formula & space group & case & method & surface energy [J/m2] \\
\hline
Ba2Sm2MgMo4O19 & Pmm2 & (130) surface & ML-DFT-r2SCAN & 0.49 \\